# Approximate values from a learned model for known or invented materials (not simulated directly)

Task: estimate the ML-r²SCAN+rVV10 result for amorphous Zn24Se68Te8 (remark: a learned potential made the glass).
Answer: energy of formation -0.23 eV/atom

Task: estimate the ML-r²SCAN+rVV10 result for 79SiO2-21BaO glass (mol%) (remark: a learned potential made the glass).
Answer: energy of formation -3.07 eV/atom

Q: What does ML-DFT-r2SCAN give for non-crystalline Mg59Ca28B13 (remark: a learned potential made the glass)?
A: The energy of formation is 0.01 eV/atom.

Task: estimate the ML-r²SCAN+rVV10 result for Si0.56Ba0.3Al0.14O0.431N0.8 glass (remark: a learned potential made the glass).
Answer: energy of formation -1.87 eV/atom

Q: What does ML-r²SCAN+rVV10 give for 30.1Al2O3-52.9SiO2-16.9P2O5 glass (mol%) (remark: a learned potential made the glass)?
A: The energy of formation is -2.90 eV/atom.

Q: What does ML-r²SCAN+rVV10 give for 66.3ZrO2-30.1SiO2-3.6Y2O3 glass (mol%) (remark: a learned potential made the glass)?
A: The energy of formation is -3.46 eV/atom.

Q: What does ML-r²SCAN+rVV10 give for 67.5Al2O3-24.6SiO2-7.9P2O5 glass (mol%) (remark: a learned potential made the glass)?
A: The energy of formation is -3.09 eV/atom.

Q: What does ML-r²SCAN+rVV10 give for amorphous Si67Ge33 oxide (remark: a learned potential made the glass)?
A: The energy of formation is -2.55 eV/atom.

Q: What does ML-r²SCAN+rVV10 give for amorphous Si56Zn22Zr22 oxynitride with 33% N (remark: a learned potential made the glass)?
A: The energy of formation is -2.25 eV/atom.

Task: estimate the ML-r²SCAN+rVV10 result for Hf0.66Si0.24Zr0.1O0.938N0.708 glass (remark: a learned potential made the glass).
Answer: energy of formation -2.64 eV/atom

Task: estimate the ML-r²SCAN+rVV10 result for amorphous Ge48As20Se25Te7 (remark: a learned potential made the glass).
Answer: energy of formation 0.00 eV/atom

Q: What does ML-r²SCAN+rVV10 give for 56.2Ta2O5-29.7TiO2-14.1WO3 glass (mol%) (remark: a learned potential made the glass)?
A: The energy of formation is -2.99 eV/atom.